Estimates, from a fitted model

The ML-estimated volume modulus of Hf5(GeSb)2 lies near 130 GPa.